Machine-learning estimates, not calculations

## TaSi₂(101̄0) deposited on Ag(100)
ML-predicted r²SCAN+rVV10 results
W_sep: 2.2 J m-2

## Mo(100) deposited on Ba₃Nb₂O₈(011̄2)
ML-predicted r²SCAN+rVV10 results
remark: this method failed a lab check: work of separation
W_sep: 1.05 J m-2

## hexagonal La(0001) deposited on LuN(100)
ML-predicted r²SCAN+rVV10 results
remark: this method failed a lab check: work of separation
W_sep: 1.49 J m-2

## LiZn(111) deposited on Sb(0001)
ML-predicted r²SCAN+rVV10 results
W_sep: 1.06 J m-2

## ZrRu(100) deposited on YbHg(100)
ML-predicted r²SCAN+rVV10 results
W_sep: 3.14 J m-2

## Li(111) deposited on Ti₃SiC₂(0001)
ML-predicted r²SCAN+rVV10 results
W_sep: 2.48 J m-2

## Ti₃Ge(110) deposited on Th(100)
ML-predicted r²SCAN+rVV10 results
W_sep: 2.67 J m-2

## YCu₅(112̄1) deposited on Pd₂B(010)
ML-predicted r²SCAN+rVV10 results
W_sep: 3.19 J m-2